Au(111)–scheelite-type CaWO4(001) interface | ML-r2SCAN+rVV10 (remark: this method failed a lab check) | contact angle: 130 degrees
TiAl(101)–Co2Si-type Ni2Si(101) interface | ML-r2SCAN+rVV10 (remark: this method failed a lab check) | contact angle: 18 degrees
Cu(001)–fluorite-type SrF2(110) interface | ML-r2SCAN+rVV10 (remark: this method failed a lab check) | contact angle: 139 degrees
Ga(010)–δ-MoN-type MoN(0001) interface | ML-r2SCAN+rVV10 (remark: this method failed a lab check) | contact angle: 34 degrees
Sb(0001)–MnP-type IrSi(010) interface | ML-r2SCAN+rVV10 (remark: this method failed a lab check) | contact angle: 0 degrees
Os(0001)–rhombohedral trifluoride-type AlF3(01−12) interface | ML-r2SCAN+rVV10 (remark: this method failed a lab check) | contact angle: 151 degrees
Tl(0001)–In2O3(01−12) (corundum type) interface | ML-r2SCAN+rVV10 (remark: this method failed a lab check) | contact angle: 0 degrees
Pb(111)–rock salt-type VN(110) interface | ML-r2SCAN+rVV10 (remark: this method failed a lab check) | contact angle: 0 degrees
Ir(001)–fluorite-type CoSi2(110) interface | ML-r2SCAN+rVV10 (remark: this method failed a lab check) | contact angle: 61 degrees
Ni(001)–scheelite-type SrMoO4(112) interface | ML-r2SCAN+rVV10 (remark: this method failed a lab check) | contact angle: 128 degrees
Fe(110)–wurtzite-type BeO(11−20) interface | ML-r2SCAN+rVV10 (remark: this method failed a lab check) | contact angle: 128 degrees
Zn(0001)–antifluorite-type Na2O(110) interface | ML-r2SCAN+rVV10 (remark: this method failed a lab check) | contact angle: 32 degrees
Cr(110)–litharge-type SnO(001) interface | ML-r2SCAN+rVV10 (remark: this method failed a lab check) | contact angle: 120 degrees
Mg(0001)–Hf-ended aluminium diboride-type HfB2(0001) interface | ML-r2SCAN+rVV10 (remark: this method failed a lab check) | contact angle: 0 degrees
Ga(010) on ReB2(11−20) (rhenium diboride structure) | ML-r2SCAN+rVV10 (remark: this method failed a lab check) | contact angle: 0 degrees
Sn(100)–GeO2(0001) (quartz type) interface | ML-r2SCAN+rVV10 (remark: this method failed a lab check) | contact angle: 119 degrees
Ru(0001)–molybdenum disilicide-type MoSi2(001) interface | ML-r2SCAN+rVV10 (remark: this method failed a lab check) | contact angle: 60 degrees
Ti(0001)–rhombohedral oxyfluoride-type YOF(0001) interface | ML-r2SCAN+rVV10 (remark: this method failed a lab check) | contact angle: 127 degrees
Ir(111) on Li2SiO3(100) (lithium metasilicate structure) | ML-r2SCAN+rVV10 (remark: this method failed a lab check) | contact angle: 144 degrees
Cu(111)–rhenium diboride-type ReB2(10−10) interface | ML-r2SCAN+rVV10 (remark: this method failed a lab check) | contact angle: 2 degrees
Pt3Sn(111)–Ga2O3(11−20) (corundum type) interface | ML-r2SCAN+rVV10 (remark: this method failed a lab check) | contact angle: 109 degrees
Ir(001) on Li2SiO3(100) (lithium metasilicate structure) | ML-r2SCAN+rVV10 (remark: this method failed a lab check) | contact angle: 142 degrees
Os(0001)–Ta-ended TaN(0001) (tungsten carbide type) interface | ML-r2SCAN+rVV10 (remark: this method failed a lab check) | contact angle: 36 degrees
Cu3Au(111) on Y2SiO5(−111) (X2 oxyorthosilicate structure) | ML-r2SCAN+rVV10 (remark: this method failed a lab check) | contact angle: 114 degrees